Estimated by a model fitted to DFT

interface between Li(110) and LaInO3(001) / ML-r²SCAN+rVV10 (remark: this method failed a lab check: a work of adhesion's change between two substrates) / ideal work of separation: 2.81 J/m2
interface between Pb(111) and IrO2(101) / ML-r²SCAN+rVV10 (remark: this method has passed no lab check, and failed one on pairs that react) / ideal work of separation: 1.62 J/m2